Values estimated by a neural network for possibly hypothetical materials

| Compound | Symmetry | Functional | Remark | Result |
|---|---|---|---|---|
| orthorhombic scandium titanium copper germanide (ScTi2Cu4Ge4) | Immm | ML-r2SCAN | - | predicted band gap 0.00 eV |
| orthorhombic Cs3Pu4Sc4TlBr24 | P2_12_12_1 | ML-r²SCAN+rVV10 | without LO-TO splitting | top optical phonon 265 cm-1 |
| GaSb–MgSe0.9375Te0.0625 heterointerface, strained to InP (110) | - | ML-HSE06 + spin-orbit coupling | this method failed a lab check | hole barrier from the first layer into the second 2.48 eV |
| K0.5Ag0.5NbO3–CaSnO3 heterointerface, strained to YScO3 (001) | - | an ML model of a dielectric-dependent hybrid + spin-orbit coupling | this method failed a lab check | electron barrier from the first layer into the second 1.18 eV |